At the ML-r2SCAN with HSE06 band edges level, a H interstitial in LaV2O9I in Pbcm, No. 57 (remark: further charges may be stable) shows a charge-state transition level (0/+) referenced to the VBM of 2.57 eV.
At the ML-r2SCAN+rVV10 with HSE06 band edges level, R-3m ScAlCO(01-12) on P42/nmc HfO2(101) shows a ΔE_v (ScAlCO relative to HfO2) of 4.23 eV.
At the ML-r2SCAN meta-GGA level, FeCo2B4 in Immm shows an estimated band gap of 0.00 eV.
According to ML-r2SCAN meta-GGA, ErSbO4 in P2/c, No. 13 has a heat of formation of -2.63 eV per atom.
At the ML-HSE06 on a learned potential's paths level, Sr vacancy migration in Cu3Sr2O5 in Cmmm, No. 65 (ion charge: 2, path: the easiest) shows an E_mig of 2.63 eV.
At the ML-r2SCAN+rVV10 level, the Ni2CrTe2 bilayer (remark: this method failed a lab check) shows a work of adhesion of 0.396 J/m2.
At the ML-r2SCAN meta-GGA level, the (110) ordered Sn0.5Si0.5O2 surface in I41md, No. 109 shows a surface energy per unit area of 1.05 J/m2.
At the ML-r2SCAN+rVV10 level, the (0001) Zn2Al2Tb surface in P-3m1, No. 164 shows a vacuum work function of 4.31 eV.